Machine-learning estimates for materials that may not exist (not first-principles results)

With an ML model of a dielectric-dependent hybrid + SOC, we obtain for the silver tantalate/Ca$_{0.5}$Ba$_{0.5}$TiO$_{3}$ heterojunction, strained to YInO$_{3}$ (001) (remark: this method failed a lab check) a valence band discontinuity ΔE$_{v}$ (positive if higher in AgTaO$_{3}$) of 0.29 eV.
Calculations on the Bi$_{0.5}$La$_{0.5}$ScO$_{3}$/LaSc$_{0.75}$Ga$_{0.25}$O$_{3}$ heterojunction, strained to KTaO$_{3}$ (001) with an ML model of a dielectric-dependent hybrid + SOC (remark: this method failed a lab check) yield a valence band discontinuity ΔE$_{v}$ (positive if higher in La$_{0.5}$Bi$_{0.5}$ScO$_{3}$) of 0.86 eV.
Calculations on LaAl0.75Lu0.25O3/NaNbO3 on LaScO3(001) with an ML model of a dielectric-dependent hybrid + SOC (remark: this method failed a lab check) yield a valence band discontinuity ΔE$_{v}$ (positive if higher in LaAl$_{0.75}$Lu$_{0.25}$O$_{3}$) of -0.01 eV.
With an ML model of a dielectric-dependent hybrid + SOC, we obtain for the β-Al$_{0.75}$In$_{0.5}$Ga$_{0.75}$O$_{3}$/β-Al$_{0.25}$In$_{0.25}$Ga$_{1.5}$O$_{3}$ heterojunction, strained to β-AlIn$_{0.5}$Ga$_{0.5}$O$_{3}$ (010) (remark: this method failed a lab check) a valence band discontinuity ΔE$_{v}$ (positive if higher in β-Al$_{0.75}$In$_{0.5}$Ga$_{0.75}$O$_{3}$) of 0.00 eV.
Calculations on Na0.5Ag0.5NbO3/PbZrO3 on NaTaO3(001) with an ML model of a dielectric-dependent hybrid + SOC (remark: this method failed a lab check) yield a valence band discontinuity ΔE$_{v}$ (positive if higher in Na$_{0.5}$Ag$_{0.5}$NbO$_{3}$) of -0.16 eV.
With an ML model of a dielectric-dependent hybrid + SOC, we obtain for CaZr0.25Ti0.75O3/Ba0.5Ca0.5Zr0.25Hf0.75O3 on SrTiO3(001) (remark: this method failed a lab check) a valence band discontinuity ΔE$_{v}$ (positive if higher in CaZr$_{0.25}$Ti$_{0.75}$O$_{3}$) of 0.34 eV.
With an ML model of a dielectric-dependent hybrid + SOC, we obtain for the potassium niobate/BaTi$_{0.75}$Sn$_{0.25}$O$_{3}$ heterojunction, strained to BaZrO$_{3}$ (001) (remark: this method failed a lab check) a valence band discontinuity ΔE$_{v}$ (positive if higher in KNbO$_{3}$) of 0.29 eV.
Calculations on the NaSb$_{0.75}$Ta$_{0.25}$O$_{3}$/KSb$_{0.5}$Ta$_{0.5}$O$_{3}$ heterojunction, strained to KTa$_{0.75}$Nb$_{0.25}$O$_{3}$ (001) with an ML model of a dielectric-dependent hybrid + SOC (remark: this method failed a lab check) yield a valence band discontinuity ΔE$_{v}$ (positive if higher in NaTa$_{0.25}$Sb$_{0.75}$O$_{3}$) of 0.01 eV.
With an ML model of a dielectric-dependent hybrid + SOC, we obtain for BaSnO3/Ba0.5Pb0.5SnO3 on La0.5Bi0.5Al0.25In0.75O3(001) (remark: this method failed a lab check) a valence band discontinuity ΔE$_{v}$ (positive if higher in BaSnO$_{3}$) of -0.57 eV.
With an ML model of a dielectric-dependent hybrid + SOC, we obtain for β-Al0.25Lu1.75O3/β-Ga2O3 on β-Ga2O3(010) (remark: this method failed a lab check) a valence band discontinuity ΔE$_{v}$ (positive if higher in β-Al$_{0.25}$Lu$_{1.75}$O$_{3}$) of 0.78 eV.
Calculations on β-Al2O3/β-Al0.25Ga1.75O3 on β-Al0.75Ga1.25O3(010) with an ML model of a dielectric-dependent hybrid + SOC (remark: this method failed a lab check) yield a valence band discontinuity ΔE$_{v}$ (positive if higher in β-Al$_{2}$O$_{3}$) of -0.16 eV.
Calculations on the K$_{0.5}$Ag$_{0.5}$Ta$_{0.5}$Nb$_{0.5}$O$_{3}$/Pb$_{0.5}$Ba$_{0.5}$SnO$_{3}$ heterojunction, strained to SrHfO$_{3}$ (001) with an ML model of a dielectric-dependent hybrid + SOC (remark: this method failed a lab check) yield a valence band discontinuity ΔE$_{v}$ (positive if higher in K$_{0.5}$Ag$_{0.5}$Ta$_{0.5}$Nb$_{0.5}$O$_{3}$) of 0.34 eV.
Calculations on the barium stannate/Sr$_{0.5}$Ba$_{0.5}$ZrO$_{3}$ heterojunction, strained to Ba$_{0.5}$Ca$_{0.5}$SnO$_{3}$ (001) with an ML model of a dielectric-dependent hybrid + SOC (remark: this method failed a lab check) yield a valence band discontinuity ΔE$_{v}$ (positive if higher in BaSnO$_{3}$) of -0.16 eV.
With an ML model of a dielectric-dependent hybrid + SOC, we obtain for KTa0.5Nb0.5O3/SrHfO3 on SrHf0.25Ti0.75O3(001) (remark: this method failed a lab check) a valence band discontinuity ΔE$_{v}$ (positive if higher in KTa$_{0.5}$Nb$_{0.5}$O$_{3}$) of 0.28 eV.
Calculations on β-Al1.5Ga0.5O3/β-Al1.5In0.5O3 on β-AlGaO3(010) with an ML model of a dielectric-dependent hybrid + SOC (remark: this method failed a lab check) yield a valence band discontinuity ΔE$_{v}$ (positive if higher in β-Al$_{1.5}$Ga$_{0.5}$O$_{3}$) of 0.07 eV.
Calculations on the Ba$_{0.5}$Ca$_{0.5}$Zr$_{0.75}$Sn$_{0.25}$O$_{3}$/lanthanum scandate heterojunction, strained to SrHf$_{0.25}$Ti$_{0.75}$O$_{3}$ (001) with an ML model of a dielectric-dependent hybrid + SOC (remark: this method failed a lab check) yield a valence band discontinuity ΔE$_{v}$ (positive if higher in Ba$_{0.5}$Ca$_{0.5}$Zr$_{0.75}$Sn$_{0.25}$O$_{3}$) of -0.68 eV.
With an ML model of a dielectric-dependent hybrid + SOC, we obtain for LaGaO3/AgSbO3 on K0.5Ag0.5TaO3(001) (remark: this method failed a lab check) a valence band discontinuity ΔE$_{v}$ (positive if higher in LaGaO$_{3}$) of -0.71 eV.
With an ML model of a dielectric-dependent hybrid + SOC, we obtain for Ba0.5Sr0.5Sn0.25Ge0.75O3/Ba0.5Sr0.5Sn0.25Ti0.75O3 on BaHf0.75Ti0.25O3(001) (remark: this method failed a lab check) a valence band discontinuity ΔE$_{v}$ (positive if higher in Ba$_{0.5}$Sr$_{0.5}$Sn$_{0.25}$Ge$_{0.75}$O$_{3}$) of 0.09 eV.
With an ML model of a dielectric-dependent hybrid + SOC, we obtain for the strontium hafnate/NaSb$_{0.75}$Ta$_{0.25}$O$_{3}$ heterojunction, strained to NdScO$_{3}$ (001) (remark: this method failed a lab check) a valence band discontinuity ΔE$_{v}$ (positive if higher in SrHfO$_{3}$) of 0.01 eV.
With an ML model of a dielectric-dependent hybrid + SOC, we obtain for LaScO3/PbZr0.75Sn0.25O3 on Ba0.5Sr0.5Zr0.25Hf0.75O3(001) (remark: this method failed a lab check) a valence band discontinuity ΔE$_{v}$ (positive if higher in LaScO$_{3}$) of -0.67 eV.
Calculations on the β-Ga$_{0.75}$Al$_{1.25}$O$_{3}$/β-Ga$_{2}$O$_{3}$ heterojunction, strained to β-Al$_{1.5}$Ga$_{0.5}$O$_{3}$ (001) with an ML model of a dielectric-dependent hybrid + SOC (remark: this method failed a lab check) yield a valence band discontinuity ΔE$_{v}$ (positive if higher in β-Al$_{1.25}$Ga$_{0.75}$O$_{3}$) of -0.21 eV.
With an ML model of a dielectric-dependent hybrid + SOC, we obtain for the β-Ga$_{1.5}$In$_{0.5}$O$_{3}$/β-Ga$_{1.75}$In$_{0.25}$O$_{3}$ heterojunction, strained to β-Al$_{0.25}$Ga$_{1.75}$O$_{3}$ (010) (remark: this method failed a lab check) a valence band discontinuity ΔE$_{v}$ (positive if higher in β-In$_{0.5}$Ga$_{1.5}$O$_{3}$) of 0.08 eV.
Calculations on Ba0.5Sr0.5HfO3/KTa0.25Sb0.75O3 on Sr0.5Pb0.5HfO3(001) with an ML model of a dielectric-dependent hybrid + SOC (remark: this method failed a lab check) yield a valence band discontinuity ΔE$_{v}$ (positive if higher in Ba$_{0.5}$Sr$_{0.5}$HfO$_{3}$) of -0.14 eV.
Calculations on KNbO3/Ba0.5Ca0.5HfO3 on SrSnO3(001) with an ML model of a dielectric-dependent hybrid + SOC (remark: this method failed a lab check) yield a valence band discontinuity ΔE$_{v}$ (positive if higher in KNbO$_{3}$) of 0.55 eV.